Surrogate-model predictions

1. MoS2, Ru on interstitial sites [+1], bulk 2H: ML-estimated r2SCAN migration enthalpy 1.31 eV
2. Ge (Fd-3m), Si hopping via vacancies, diamond-cubic, on Ge's site, paired with a vacancy of Ge, charge -1: ML-HSE06 migration barrier 1.02 eV
3. BAs, Au_int^-1, zinc-blende: ML-estimated r2SCAN diffusion barrier 1.31 eV
4. GaN, interstitial Br atom [+3], wurtzite: estimated r2SCAN energy barrier for diffusion (excluding formation) 1.38 eV
5. 3C-SiC, W interstitial with charge +4: surrogate r2SCAN rate-limiting migration barrier 2.63 eV
6. BeO (P63mc), Re_int in charge state +1, wurtzite: estimated r2SCAN migration barrier 1.79 eV
7. C (Fd-3m), mobile interstitial Al, q = -1, diamond-cubic: ML-estimated r2SCAN activation energy for migration 3.55 eV
8. ZrO2 (P42/nmc), diffusing Ta interstitials in the +2 charge state, tetragonal: ML-predicted HSE06 migration barrier 2.25 eV